Estimates, from a fitted model

Columns: ML-estimated lattice parameter a [Å]; ML-estimated highest phonon frequency [cm⁻¹]
K₂PdBr₂.₂₆Cl₁.₇₄ (P4/mmm) 6.8 308
NbNdP (I4₁md) 4.37 344
La₄Mn₃Ge₂₀ (Pm3̄n) 8.2 270
CrCoAu₂ (P4/mmm) 3.43 217
ZrCd₂ (I4₁/amd) 6.7 191
Rb₂Ge₂Pd (P3̄m1) 7.6 375
Cu₀.₅₂Zn₀.₄₈Cr₂Se₄ (Fd3̄m) 10.9 303
Ni22.55Sn0.45B6 (Fm-3m) 10.1 585
PrIn5Bi (P4/mmm) 4.85 145
Nd2TeSe2 (P-3m1) 4.62 177
MnSnPt0.8Ir0.2 (F-43m) 6.7 217
SnH₅C₆Se (P4₂/n) 10.5 3132
AgHgF3 (R-3) 5.02 390
Cu₀.₀₅Ag₀.₉₅I (F4̄3m) 7.1 137
HoSeF (P4/nmm) 4.04 340
ZnHo2Se3O (Fd-3m) 10.8 403
TmSiNi₂Sn₂ (R3m) 4.96 332
DyGe₂Pd₂ (I4/mmm) 4.22 264
lithium hexafluoroiridate(IV) (Li₂IrF₆) (P3̄m1) 4.71 650
In₁.₈₄Tl₀.₀₆Si₆Se₆ (P6₃/m) 10.8 482
Ce₂NdS (R3̄m) 4.42 217
Ca₄OF₆ (P4₂/nmc) 6.6 463
Co₄LaZr (Fd3̄m) 6.7 275
La₀.₇₄₃Fe₃.₂Co₀.₈Sb₁₂ (Im3̄) 9.5 252
Co₂Al (Fd3̄m) 5.10 369
Al₀.₀₅Hf₀.₉₅P (P6₃/mmc) 3.95 393
Al₂CaH₈ (P3̄m1) 5.17 1836
SrPr₂MnO₅ (I4/mcm) 7.5 661
LuSrCo4O7 (P31c) 7.1 685
La₄CuPd (F4̄3m) 10.8 148
CsK₂InP₂O₈ (P3̄m1) 5.75 1110
Mg₂Ag₂O₃ (I4₁/amd) 3.91 602